Surrogate-model predictions

Compound & Theory & Remark & Work per unit area to separate the interface into two free surfaces [J/m^2] \\
\hline
cubic SrTiO$_3$ (110) with an orthorhombic SrSnO$_3$ (010) overlayer & ML-estimated r²SCAN+rVV10 & - & 1.5 \\
Pm-3n W(100) on Immm Ti3B4(001) & ML-estimated r²SCAN+rVV10 & - & 4.6 \\
Pm-3m YZn(110) on R-3m Ca2AsI(10-14) & ML-estimated r²SCAN+rVV10 & this method failed a lab check: work of separation & 0.9 \\
hexagonal SrAs (10$\bar{1}$0) with a rhombohedral RbLuSe$_2$ (10$\bar{1}$4) overlayer & ML-estimated r²SCAN+rVV10 & - & 0.6 \\
R-3m Cs2O(10-14) on R-3m Ba3Nb2O8(01-12) & ML-estimated r²SCAN+rVV10 & - & 0.8 \\
Pm-3m NbO(100) on P-6m2 WC(10-11) & ML-estimated r²SCAN+rVV10 & - & 4.4 \\
cubic Nb$_3$Sn (100) with a tetragonal TiGa$_3$ (001) overlayer & ML-estimated r²SCAN+rVV10 & - & 3.4 \\
bixbyite Tm$_2$O$_3$ (110) with a tetragonal Sn (101) overlayer & ML-estimated r²SCAN+rVV10 & this method failed a lab check: work of separation & 1 \\